These calculated values have been blurred a little, so none is exact

crystal, symmetry, system, functional, result
Ti, P63/mmc, "Cr hopping via vacancies, hcp, on Ti's site, paired with a vacancy of Ti", approximate r2SCAN, migration barrier (within the (0 0 1) plane) 0.16 eV
GaP, -, "-1 state of diffusing B interstitials, zinc-blende", approximate HSE06, energy barrier for diffusion (excluding formation) (in all three dimensions) 1.23 eV